Al2Cs2SiTeSe9 in P21/m by ML-HSE06 hybrid DFT -> total (electronic + ionic) dielectric constant 8.7
HgSr2O2(20-1) surface in C2/m by ML-r2SCAN+U -> IP 4.13 eV
InZn3Ca12(100) surface in I-43m by an ML model of the study of adsorption in HSE06+D4 (starting from r2SCAN's structures) -> HSE06-D4 Ead of H -0.91 eV
monolayer MoSSe (S side down) in contact with Nb2CS2 by ML-r2SCAN+rVV10 -> rigid work of separation 0.35 J/m²
Sc7Ba2SbTeO17 in Pm by ML-r2SCAN meta-GGA -> estimated bandgap 2.98 eV
Fe–Ta–P amorphous alloy (89 at.% Fe, 5 at.% Ta and 6 at.% P) by ML-r2SCAN meta-GGA (remark: a learned potential made the glass) -> gravimetric density 8.19 g/cc
SnPdSr(11-21) surface in P-62m by ML-r2SCAN meta-GGA -> specific surface energy 0.73 J/m²
a-MgNbAlOx (Mg:Nb:Al = 46:37:17) by ML-r2SCAN+rVV10 (remark: a learned potential made the glass) -> gravimetric density 4.05 g/cc